Rough figures, taken from calculations and perturbed at random

According to approximate HSE06, Sc on the Hf sublattice and Si on the Hf sublattice side by side in m-HfO2 (remark: the host may rearrange around Sc_Hf(+1)) has an association energy for Sc_Hf(+1) + Si_Hf(+1) → Sc_Hf–Si_Hf(+2) of 0.23 eV.
At the approximate HSE06 level, Ga on the Al sublattice and the Al vacancy side by side in theta-Al2O3 (remark: Ga_Al–v_Al(-3) may not be converged; v_Al(-3) may not be converged) shows a binding energy at E_F = mid-gap of 0.28 eV.
At the approximate HSE06 level, the 1NN complex of N occupying one O site with F substituting for O in hexagonal La2O3 (remark: F_O–N_O(+2) has rearranged away from the named sites; the host may rearrange around F_O–N_O(+2); the host may rearrange around N_O(+1)) shows a binding energy (positive if they attract) (F_O(+1) + N_O(+1) → F_O–N_O(+2)) of 0.07 eV.
At the approximate HSE06 level, the 1NN complex of the V_Ge defect with Bi substituting for Ge in germanium shows a binding energy in the neutral charge state of 1.8 eV.
At the approximate HSE06 level, tin substituting for gallium paired with tin in place of one gallium atom in cubic GaAs shows a defect-pair binding energy for Sn_Ga(+1) + Sn_Ga(+1) → Sn_Ga–Sn_Ga(+2) of -0.65 eV.
According to approximate HSE06, the C_P-S_P pair in zinc-blende InP (F-43m) has a binding energy of the neutral pair of 2.17 eV.
At the approximate HSE06 level, substitutional C on the O site immediately neighbouring one Fe atom in place of a host Ga atom in β-Ga2O3 (remark: the host may rearrange around C_O–Fe_Ga(+5); C_O–Fe_Ga(+5) may not be converged) shows a complex binding energy, C_O(+4) + Fe_Ga(+1) → C_O–Fe_Ga(+5) of 1.23 eV.
At the approximate HSE06 level, the Bi_Si-Te_Si pair in diamond cubic Si shows a binding energy for Bi_Si(0) + Te_Si(0) → Bi_Si–Te_Si(0) of 0.84 eV.